| Compound | Symmetry | Method | Average ħω_LO [meV] |
|---|---|---|---|
| BiCsSiS₄ | No. 14 | ML-r2SCAN+rVV10 and r2SCAN | 20.6 |